Estimated by a model fitted to DFT

formula; symmetry; case; method; result
monoclinic HfO2; P21/c; yttrium substituting for hafnium next to a V_Hf vacancy; ML-predicted HSE06; reaction energy gain for Y_Hf(-1) + v_Hf(0) → Y_Hf–v_Hf(-1) 0.32 eV
HfZrO4; Pc; nearest-neighbour pair of Be on the Hf sublattice and an empty Hf lattice site, an ordered alloy; estimated HSE06; fixed-charge binding energy (q = -2) 1.17 eV
4H-SiC; -; nearest-neighbor pair of beryllium at a carbon site and aluminum in place of one silicon atom; ML-HSE06; binding energy (Fermi level at the valence band's top) 1.34 eV
bixbyite In2O3; -; single Cu interstitial in the first coordination shell of the Be_i defect; estimated HSE06; binding energy (positive if they attract) (Fermi level at the host's own trapped hole's level) -1.33 eV